Calculated results with some random noise added

Crystal  Space group  Case  Theory  Remark  Result
GaP  -  diffusion of the Ti_Ga-V_Ga complex, 2- charge state  approximate HSE06  -  ΔEm for 3D migration 2.32 eV
Si  -  complex formed by As on a lattice site and P on a lattice site  approximate HSE06  -  binding energy of the complex (Fermi level in the middle of the gap, energy released on pairing) -0.86 eV
zircon-type HfSiO4  -  complex formed by Si-site P and H at an interstitial site  approximate HSE06  -  binding energy of the complex (Fermi level at the valence band maximum, energy released on pairing) -0.37 eV
zincblende ZnS  F-43m, no. 216  Si interstitial migration, neutral charge state  approximate r2SCAN  At the highest saddle the closed shell isn't the lowest electronic state  ΔEm for 3D migration 1.01 eV
monoclinic HfO2  -  complex formed by Hf-site Ta and N at an interstitial site  approximate HSE06  Ta_Hf–N_i can rearrange into a lower defect; N_i can rearrange into a lower defect  binding energy of the complex (neutral pair from neutral constituents, energy released on pairing) 2.26 eV
bulk 2H-WSe2  P6_3/mmc, no. 194  Al interstitial migration, 1+ charge state  approximate HSE06  -  migration barrier within the (0 0 1) plane 1.07 eV
Sc2O3  Ia-3  La migration by the interstitial mechanism, bixbyite, charge +3  approximate r2SCAN  -  ΔEm for 3D migration 2.6 eV
zinc-blende GaAs  F-43m  vacancy of Ga next to interstitial H  approximate HSE06  v_Ga–H_i can rearrange into a lower defect; v_Ga can rearrange into a lower defect  binding energy of the complex (Fermi level in the middle of the gap, energy released on pairing) 2.06 eV